Properties predicted by machine learning for materials that may not exist:

Calculations on F_i in tin tetrafluoride (SnF4) [I41/amd] (in the growth limit that most favours this defect) with ML-r2SCAN+rVV10 with HSE06 band edges (remark: further charges may be stable) yield an E_form at the VBM (q = +1) of 1.18 eV.